All values below are estimates from a machine-learned model of what the named method would give, not calculations or measurements. Some random noise has been added.

For the trap binding energy (last interstitial only, all species neutral, positive if trapped) for one Ti atom in an interstitial position held at a vacancy whose nearest neighbours include two Sb in silicon, the estimated HSE06 value is 1.9 eV.
For the dopant-decorated vacancy Sb3V in Ge with the Ni interstitial attached (remark: all defects neutral), the stepwise interstitial binding energy expected from estimated HSE06 is 2.5 eV.
Estimated HSE06 puts the binding energy of the added interstitial for H at an interstitial site added to a single Al4V defect in silicon (remark: all defects neutral) at 1.6 eV.
At the estimated HSE06 level, the pair binding energy for substitutional Hf on the Si site directly beside a single S interstitial in SiGe (F-43m) (remark: all defects neutral) is 1.43 eV.
Going by estimated HSE06, the pairing energy (isolated neutral defects minus neutral pair, positive if bound) for Mg at a site normally held by Ge with a single O interstitial as its nearest neighbour in germanium should be about 1.3 eV.
Note that the estimated HSE06 binding energy of the added interstitial for germanium containing one W atom in an interstitial position attached to the vacancy-dopant cluster AlV (remark: all defects neutral) is 2.5 eV.
Entry for an extra Zr atom between lattice sites added to a complex of one vacancy and three Sn on adjoining lattice sites in Si (Fd-3m) (remark: all defects neutral): estimated HSE06 stepwise interstitial binding energy = 1.8 eV.
Estimated HSE06 | the dopant-decorated vacancy Be2V in Si with one O atom in an interstitial position attached | interstitial binding energy (relative to the existing neutral cluster and a distant neutral interstitial, positive if bound) | about 3.07 eV
The binding energy (energy released when two neutral defects form a neutral pair) for a single Zr interstitial as a nearest neighbour of an extra Pd atom between lattice sites in SiGe, ordered as zinc blende (the real alloy is random), according to estimated HSE06, is 1.3 eV.
Estimated HSE06 | germanium containing the Ti interstitial attached to a dopant-vacancy complex of composition N3V (remark: all defects neutral) | interstitial-to-cluster binding energy | 3.8 eV
Question: For a dopant-vacancy complex of composition Te2S2V in silicon, what is the total association energy (energy released when the vacancy and all dopants come together, all species neutral) in estimated HSE06? Answer: 10.92 eV.
Applied to the first-neighbour pair formed by Sn occupying one Si site and interstitial Ni in SiGe, ordered as zinc blende (the real alloy is random), estimated HSE06 gives the defect-pair binding energy (all species neutral, positive for attraction) as 0.23 eV.
Note on the 1NN complex of Al substituting for Si with Zr on the Si sublattice in SiGe, ordered as zinc blende (the real alloy is random) (remark: all defects neutral): defect-pair binding energy with estimated HSE06 is 0.4 eV.
Estimated pair binding energy (neutral charge states, negative if unbound) for a defect pair in SiGe, ordered as zinc blende (the real alloy is random) with the P_Si substitutional defect next to the C interstitial (estimated HSE06): 0.9 eV.
Estimated pair binding energy (neutral charge states, negative if unbound) for a single Ru interstitial next to one Pt atom in an interstitial position in Ge (estimated HSE06): 1.2 eV.
The value we adopt for the estimated HSE06 pair dissociation energy (energy needed to split the neutral pair into isolated neutral defects) of a defect pair in SiGe with Zn occupying one Ge site next to the H_Ge substitutional defect is 1.0 eV.
